{"compound": "Ba₂OTe(001)/CZTSe(100) heterointerface", "method": "ML-r2SCAN+rVV10 with HSE06 band edges", "valence-band edge of Ba₂OTe above that of Cu₂ZnSnSe₄ [eV]": 0.18}
{"compound": "indium fluoride (011̄2)/silver(III) oxide (110) heterointerface", "method": "ML-r2SCAN+rVV10 with HSE06 band edges", "valence-band edge of InF₃ above that of Ag₂O₃ [eV]": -2.45}